Values estimated by a neural network for materials that may not exist.

With ML-r2SCAN meta-GGA, we obtain for KCdCl3 (space group No. 62) an εs of 7.4. With ML-DFT (PBEsol), we obtain for Mg2(BO3)F (space group No. 62) an εs of 7.4. Calculations on BaGdRbSe3 (space group No. 63) with ML-r²SCAN+rVV10 and PBEsol yield an εs of 12.7. Calculations on Ba3Mn2Fe2F19 (space group No. 148) with ML-r²SCAN+U and HSE06 yield an εs of 8.9. Calculations on Si15O8N14 (space group No. 36) with ML-r2SCAN meta-GGA yield an εs of 6.36. Calculations on Rb2Pd3S4 (space group No. 69) with ML-r2SCAN meta-GGA yield an εs of 9.7. Calculations on LiAl2TaO6 (space group No. 14) with ML-r2SCAN meta-GGA yield an εs of 17.9. With ML-r²SCANh, we obtain for Sn4Ta2O13 (space group No. 15) an εs of 16.9.